Machine-learning estimates, not calculations

* HfO2 in P21/c, N hopping via vacancies, monoclinic, on O's site, paired with a vacancy of O, charge +1: estimated r2SCAN migration barrier 2.26 eV
* silicon, Ta_Si-V_Si pair in the -2 charge state: ML-estimated r2SCAN hopping barrier for long-range diffusion 2 eV